Estimates, from a fitted model

Si0.35Ni0.35In0.3Te0.85Se0.15 has an ML-estimated energy gap of approximately 0.70 electronvolts.